Machine-learning estimates, not calculations

Q: What does ML-HSE06 give for an interstitial H atom paired with a single Bi atom replacing Ge at nearest-neighbour distance in SiGe, ordered as zinc blende (the real alloy is random)?
A: The binding energy (positive if they attract) (Bi_Ge(+1) + H_i(-1) → Bi_Ge–H_i(0)) is 0.71 eV.

Task: estimate the ML-HSE06 result for the H interstitial paired with substitutional Na on the Ge site at nearest-neighbour distance in quartz-type GeO2.
Answer: defect-pair binding energy for Na_Ge(-2) + H_i(+1) → Na_Ge–H_i(-1) 2.83 eV

Q: What does ML-estimated HSE06 give for the Fe_Hf substitutional defect and Y occupying one Hf site on neighbouring sites in monoclinic HfO2?
A: The binding energy of the -3 complex is -0.34 eV.

Q: What does ML-HSE06 give for C replacing an O atom beside As replacing an Al atom in α-Al2O3?
A: The complex binding energy, As_Al(+1) + C_O(-1) → As_Al–C_O(0) is 3.51 eV.

Q: What does estimated HSE06 give for the Mo_Ga-Te_O pair in β-Ga2O3 in C2/m?
A: The binding energy (positive if they attract) (Fermi level at the conduction band's bottom) is 0.3 eV.

Task: estimate the ML-HSE06 result for the first-neighbour pair formed by the Be_i defect and the O-on-As substitution in ZB GaAs.
Answer: energy released by the reaction O_As(-1) + Be_i(+2) → O_As–Be_i(+1) 1.91 eV

Q: What does ML-predicted HSE06 give for a Hf atom occupying a B site next to a N vacancy in cubic BN?
A: The binding energy (positive if they attract) (Hf_B(-1) + v_N(-1) → Hf_B–v_N(-2)) is 5.96 eV.

Task: estimate the ML-HSE06 result for a complex of a La atom occupying a Ga site and Si substituting for Ga in wurtzite GaN.
Answer: fixed-charge binding energy (q = +1) 0.21 eV